Rough figures, taken from calculations and perturbed at random.

Modelling PtSe2 on SnSe2 with approximate r2SCAN+rVV10 with HSE06 band edges, one finds that the conduction band step from SnSe2 to PtSe2 is 0.69 eV.
If you need the segregation energy from bulk Si0.75Ge0.25 for interfacial H_i in Si0.75Ge0.25/Si(110) (1.19·10¹⁴ at./cm²) (remark: the alloy is an ordered stand-in), approximate r²SCAN gives 0.0 eV.
The mean segregation energy ΔE_seg per point defect for the Ru (11-24) grain boundary with N at interstitial site 2, according to approximate r2SCAN (VASP, on a learned potential's structure, cutoff ev: 450, mesh ang: 32, semicore: True), is about -1.27 eV.
Approximate r2SCAN+rVV10 predicts the work of interfacial separation for BaNb4O6(001) with a Li(110) overlayer to be 1.88 J/m^2.
The table lists the approximate r2SCAN+rVV10 with HSE06 band edges valence band step from GaS to ZrNCl for GaS on ZrNCl (remark: this method failed a lab check: barrier for holes) as about -0.92 eV.
System: a F–H defect pair (F_{O}–H_{i}) in α-alumina; functional: approximate HSE06; binding energy of the complex for neutral defects (isolated defects minus complex): 3.5 eV.
The approximate r²SCAN result for the (+/0) CTL above the VBM of a La–La defect pair (La_{Ca}–La_{Ca}) in fluorite calcium fluoride is 6.94 eV.
For a system consisting of arsenene on ZrNI, the approximate r2SCAN+rVV10 with HSE06 band edges conduction band step from ZrNI to arsenene is 0.8 eV.
For the segregation energy from bulk AlAs of a substitutional Si impurity (Al or Ga site) at the AlAs/GaAs(001) interface (0.78·10¹⁴ at./cm²), approximate r²SCAN yields about -0.03 eV.
The entry for a bilayer with MgPSe3 on top of BiOBr (remark: this method failed a lab check: barrier for holes) records the approximate r2SCAN+rVV10 with HSE06 band edges valence band step from MgPSe3 to BiOBr as about -1.5 eV.
For a C–Sc defect pair (C_{O}–Sc_{Hf}) in HZO (HfZrO4) (Pc, ordered alloy structure), the approximate r²SCAN E(d = 4.17 Å) − E(nearest pair) for q = -3 (lowest found) is about -0.31 eV.
